formula	space group	case	functional	remark	result
Ca2P2Se6	P21/c	-	ML-r2SCAN+rVV10	-	compression modulus 34.7 GPa
U2O2Te	I4/mmm	-	ML-r2SCAN	-	shear modulus 45.2 GPa
β-Al0.75In0.5Ga0.75O3/β-Al0.75In0.25GaO3 on β-Al0.75In0.5Ga0.75O3(010)	-	-	an ML model of a dielectric-dependent hybrid+SOC	this method failed a lab check	hole barrier from the first layer into the second layer -0.02 eV
cubic InP(110)/rock-salt HoN(100) heterojunction	-	-	ML-r2SCAN+rVV10 with HSE06 band edges	4f levels left out	hole barrier from the film into the substrate -0.14 eV
MgV2Se4	Pbca	Mg migration by the vacancy mechanism, charge: 2, path: the easiest	ML-HSE06 on a learned potential's paths	-	migration barrier E_m 0.67 eV
Th3Co11B4	P6/mmm	-	ML-r2SCAN	-	bulk resistivity at room temperature 56 μΩ cm
non-crystalline W0.21P0.51N0.06H0.22 (2.249 g/cm3)	-	-	ML-r2SCAN+rVV10	a learned potential made the glass	Young modulus 106 GPa
NiSi(210) (MnP structure)/Ag(001) interface	-	-	ML-r2SCAN+rVV10	this method failed a lab check	interface separation energy 2.24 J/m²
rhombohedral RbSmO2(0001)/tetragonal Sr2TiO4(110) heterojunction	-	-	ML-r2SCAN+rVV10 with HSE06 band edges	4f levels left out	hole barrier from the film into the substrate 2.71 eV
MgRh2Se4	Fd-3m	Rh on Mg's site	ML-HSE06	further charges may be stable	charge-state transition level (0/-1) referenced to the VBM 1.11 eV
BaSnO3/CaSnO3 heterostructure, (001) orientation, at the in-plane lattice constant of Ba0.5Pb0.5Hf0.5Ti0.5O3	-	-	an ML model of a dielectric-dependent hybrid+SOC	this method failed a lab check	electron barrier from the first layer into the second layer 1.03 eV
Ag8SiS6	Pmn21	-	ML-r2SCAN	-	CBM effective mass 0.224 m0
BaLiSb	P63/mmc	Sb self-interstitial	ML-r2SCAN+rVV10 with HSE06 band edges	further charges may be stable	charge-state transition level (0/-1) referenced to the VBM 0.60 eV
β-Ga1.25Al0.75O3/β-Ga0.5Al1.5O3 heterostructure, (−201) orientation, at the in-plane lattice constant of β-Al0.25In1.75O3	-	-	an ML model of a dielectric-dependent hybrid+SOC	this method failed a lab check	electron barrier from the first layer into the second layer 0.58 eV
Fe5Ni4	C2/m	(201)-oriented surface	ML-r2SCAN	-	work function Φ 4.46 eV
Ba3SnGe2O8	P-3m1	Sn-site Ga, in the growth that favours it most	ML-r2SCAN with HSE06 band edges	further charges may be stable	energy of defect formation with the Fermi level at the gap centre 1.16 eV